ML-r2SCAN with hybrid band edges gives the a-Y0.7Ge0.3O1.65/4H-SiC interface (remark: a learned potential made the glass; this method failed a lab check) an electron barrier of 0.24 eV.
ML-HSE06 with spin–orbit coupling gives the Ga0.875Al0.125Sb/Al0.25In0.75P heterojunction on InAs(001) (remark: this method failed a lab check) a hole barrier from the first layer into the second of 0.86 eV.
ML-r²SCAN gives CaTi3Fe3N5 in I-42d a plasma frequency of 1.76 eV.
ML-r²SCAN gives the a-ZrO2/AgMo interface (remark: a learned potential made the glass; this method failed a lab check) an effective work function of 3.94 eV.
ML-r2SCAN+rVV10 gives Cs7AsTe2 in P21/m a formation energy of -0.92 eV/atom.
ML-r²SCAN predicts that SiO2/HfO2 (amorphous, oxide dipole layer with Y/Lu = 75/25) (remark: a learned potential made the glass; this method failed a lab check; the HfO2 is largely crystalline) has a threshold shift of -0.348 V.
ML-r²SCAN predicts that Hf3Zr5O15 in P1 has a formation energy of -3.66 eV/atom.
ML-DD-RSH-CAM gives a Li dopant on a Zn site in defect spinel Zn2Ti3O8 (remark: further charges may be stable) a transition level above valence band (0/-1) of 1.68 eV.